the Ba₀.₅Nb₀.₅O₁.₂₇N₀.₃₂–GaN interface was studied in ML-r²SCAN with hybrid band edges (remark: a learned potential made the glass; this method failed a lab check), where its conduction band offset (Ba₀.₅Nb₀.₅O₁.₂₇N₀.₃₂ relative to GaN) equals 1.38 eV.
the Nb₀.₉Si₀.₁O₂.₄₅–WS₂ monolayer interface was studied in ML-r²SCAN with hybrid band edges (remark: a learned potential made the glass; this method failed a lab check), where its conduction band offset (Nb₀.₉Si₀.₁O₂.₄₅ relative to WS₂) equals -0.06 eV.
Within ML-r²SCAN with hybrid band edges, the B₀.₉Ti₀.₁O₁.₁₃N₀.₂₈–WSe₂ monolayer interface (remark: a learned potential made the glass; this method failed a lab check) is found to have a conduction band offset (B₀.₉Ti₀.₁O₁.₁₃N₀.₂₈ relative to WSe₂) of 1.38 eV.
Within ML-r²SCAN with hybrid band edges, the Bi₀.₆Ca₀.₄O₀.₇₉N₀.₃₄–GaN interface (remark: a learned potential made the glass; this method failed a lab check) is found to have a conduction band offset (Bi₀.₆Ca₀.₄O₀.₇₉N₀.₃₄ relative to GaN) of 0.11 eV.
amorphous Er0.6Ga0.4O1.5 on monolayer MoSe2 was studied in ML-r²SCAN with hybrid band edges (remark: a learned potential made the glass; this method failed a lab check; 4f levels left out), where its conduction band offset (Er₀.₆Ga₀.₄O₁.₅ relative to MoSe₂) equals 1.91 eV.
Within ML-r²SCAN with hybrid band edges, the Y₀.₉Al₀.₁O₁.₂₉N₀.₁₄–GaN interface (remark: a learned potential made the glass; this method failed a lab check) is found to have a conduction band offset (Y₀.₉Al₀.₁O₁.₂₉N₀.₁₄ relative to GaN) of 1.38 eV.
amorphous Ti0.8Lu0.2O1.9 on monolayer WSe2 was studied in ML-r²SCAN with hybrid band edges (remark: a learned potential made the glass; this method failed a lab check), where its conduction band offset (Ti₀.₈Lu₀.₂O₁.₉ relative to WSe₂) equals 0.01 eV.
Within ML-r²SCAN with hybrid band edges, amorphous B1O1.09N0.27 on GaAs (remark: a learned potential made the glass; this method failed a lab check) is found to have a conduction band offset (B₁O₁.₀₉N₀.₂₇ relative to GaAs) of 4.02 eV.
Within ML-r²SCAN with hybrid band edges, the Hf₀.₈Ho₀.₂O₁.₆₃N₀.₁₈–Ge interface (remark: a learned potential made the glass; this method failed a lab check; 4f levels left out) is found to have a conduction band offset (Hf₀.₈Ho₀.₂O₁.₆₃N₀.₁₈ relative to Ge) of 2.44 eV.
the Si₀.₆Zn₀.₄Te₁.₆–GaN interface was studied in ML-r²SCAN with hybrid band edges (remark: a learned potential made the glass; this method failed a lab check), where its conduction band offset (Si₀.₆Zn₀.₄Te₁.₆ relative to GaN) equals 1.20 eV.
amorphous Be0.6Ti0.4O1.4 on GaN was studied in ML-r²SCAN with hybrid band edges (remark: a learned potential made the glass; this method failed a lab check), where its conduction band offset (Be₀.₆Ti₀.₄O₁.₄ relative to GaN) equals 1.05 eV.
Within ML-r²SCAN with hybrid band edges, amorphous Sm0.9Si0.1O1.13N0.28 on GaAs (remark: a learned potential made the glass; this method failed a lab check; 4f levels left out) is found to have a conduction band offset (Sm₀.₉Si₀.₁O₁.₁₃N₀.₂₈ relative to GaAs) of 1.52 eV.
the P₂O₅–InAlAs₂ interface was studied in ML-r²SCAN with hybrid band edges (remark: a learned potential made the glass; this method failed a lab check), where its conduction band offset (P₂O₅ relative to InAlAs₂) equals 3.48 eV.
amorphous La2Zr2O7 on 4H-SiC was studied in ML-r²SCAN with hybrid band edges (remark: a learned potential made the glass; this method failed a lab check), where its conduction band offset (La₂Zr₂O₇ relative to 4H-SiC) equals 0.32 eV.
Within ML-r²SCAN with hybrid band edges, the Nb₂Ti₂O₉–GaN interface (remark: a learned potential made the glass; this method failed a lab check) is found to have a conduction band offset (Nb₂Ti₂O₉ relative to GaN) of 0.71 eV.
Within ML-r²SCAN with hybrid band edges, the B₀.₆P₀.₄O₁.₉–GaN interface (remark: a learned potential made the glass; this method failed a lab check) is found to have a conduction band offset (B₀.₆P₀.₄O₁.₉ relative to GaN) of 4.82 eV.